Cd2Sn3H6O8 in P-1 by ML-r²SCAN -> electronic permittivity 4.11
In2GeTe in I-42d by ML-HSE06, on the structure from HSEsol -> electronic permittivity in HSE06 12.9